Estimates, from a fitted model

Columns: ML-estimated linear thermal expansion coefficient [ppm/K]; ML-estimated Debye temperature [kelvin]; ML-estimated bulk modulus [GPa]
LiBaBr3 | 39.7 190 27.2
Tb4HoTl2 | 13.0 160 54
Mg2Bi | 20.9 210 39.8
Al0.2Fe0.8O2H | 10.6 610 146
CsAs3H2O9 | 18.1 310 34.3
Zr3GeC2 | 7.5 560 177
Er3Sb | 12.1 200 58
Mo0.46V0.54 | 7.5 400 218
Cc Ba2MnOF6 | 17.9 260 53
Ho4Te3S4 | 10.4 210 55
BaLa2TeS3 | 12.4 230 53
Ti6Ge2Si (#189) | 10.7 490 133
Sm2LuAg3Ge3 | 13.6 300 92
Ca8Bi4B6S2O29 | 13.1 390 78
PtIn4 | 16.0 190 69
Ti0.53Nb0.47 | 8.3 230 131
Cr0.68Mo0.32B2 | 9.0 840 248
FeSi0.98Li0.02O3 | 9.7 550 107
MnReCl6O25 | 31.6 230 16.4
HfNiPb | 10.7 290 123
NaAu (sodium auride) | 36.1 180 39.1
Tb3MgBi5 (#193) | 15.2 160 62
AgH (silver hydride) | 25.3 230 55
Al1.044Ni0.904Pt0.0192Pd0.0288 | 13.4 480 158
V3N5 | 7.8 630 186
Rh3B28 | 7.0 970 225
Cd3Ni | 19.8 230 86
K2MgZn2Ag2F10 | 18.7 320 62
BaMn0.92Fe0.08B2O5 | 13.0 380 73
TlYTe2 | 17.1 170 32.6
P2Se0.83O4.17 | 18.9 280 19.5
InAsH4S6 | 19.8 210 15.3